Machine-learning estimates, not calculations

Crystal, Theory, Remark, Work of separation [J/m²]
Pnma NiSi(001)/P-62m Pd2Ge(10-10) stack, estimated r²SCAN+rVV10, -, 2.98
Fm-3m Ni(110)/F-43m AlAs(110) stack, estimated r²SCAN+rVV10, this method failed a lab check: work of separation, 2.61
Im-3m Ta(110)/P-62m CaP(10-10) stack, estimated r²SCAN+rVV10, this method failed a lab check: work of separation, 2.82
Pnma ZrGe(010)/F-43m ScPtSb(110) stack, estimated r²SCAN+rVV10, this method failed a lab check: work of separation, 2.05
R-3m KDyS2(10-14) on I-42d ZnSnSb2(110), estimated r²SCAN+rVV10, -, 0.5
P63/mmc TaS2(0001)/I-42d CuAlTe2(110) stack, estimated r²SCAN+rVV10, this method failed a lab check: work of separation, 0.25
R-3m SmSI(0001)/P63mc ZnS(0001)B stack, estimated r²SCAN+rVV10, -, 0.19
Fd-3m Bi2Ru2O7(110) on P42/mnm GeO2(100), estimated r²SCAN+rVV10, this method failed a lab check: work of separation, 1.24
Cmc21 Sr2Nb2O7(010) on Pm-3m KZnF3(110), estimated r²SCAN+rVV10, -, 0.81
C2/m TaSb2(10-1)/Im-3m Li(100) stack, estimated r²SCAN+rVV10, -, 1.8
P-6m2 WC(10-10)/Fm-3m SrSe(100) stack, estimated r²SCAN+rVV10, this method failed a lab check: work of separation, 0.83
R-3m Bi4Se3(0001) on Fd-3m C(111), estimated r²SCAN+rVV10, this method failed a lab check: work of separation, 1.75
Pm-3m VTc(111)/P21/m Pt6Si5(001) stack, estimated r²SCAN+rVV10, -, 4.49
Fm-3m HoS(100)/Fm-3m TiN(100) stack, estimated r²SCAN+rVV10, -, 1.2
Fm-3m LaS(100)/Pm-3m FeNi3(111) stack, estimated r²SCAN+rVV10, -, 2.19
Pnma Ir2Si(001)/Pm-3n Cr3Si(110) stack, estimated r²SCAN+rVV10, -, 5.67
P4/mmm TaRu(101)/I41/amd HfSiO4(110) stack, estimated r²SCAN+rVV10, this method failed a lab check: work of separation, 1.96
I-4 ZnAl2Se4(001) on P4mm BaTiO3(100), estimated r²SCAN+rVV10, -, 1.41
P4bm Ba2TiSi2O8(100)/P63mc ZnO(11-20) stack, estimated r²SCAN+rVV10, -, 0.77
P63/mmc Nb2AlC(0001)/Fm-3m Na2Se(111) stack, estimated r²SCAN+rVV10, this method failed a lab check: work of separation, 0.89
Fm-3m TiN(100)/Cmc21 BaZnF4(110) stack, estimated r²SCAN+rVV10, this method failed a lab check: work of separation, 0.95
Cmc21 Bi2SiO5(100)/P21 HfZrO4(10-2) [ferroelectric hafnia (210)] stack, estimated r²SCAN+rVV10, -, 1.86
Pt(001)/Ru-terminated caesium chloride-structured RuSi(111) stack, estimated r²SCAN+rVV10, "this method has passed no lab check, and failed one on pairs that react", 4
P6/mmm MgB2(10-11)/I4/mmm Mn2Au(001) stack, estimated r²SCAN+rVV10, -, 2.97